Estimates for ideal, clean interfaces

tetragonal YSi2(101) covered by orthorhombic Ir2Si(001) was studied in ML-estimated r2SCAN+rVV10, where its work of interfacial separation equals 3.54 J/m2.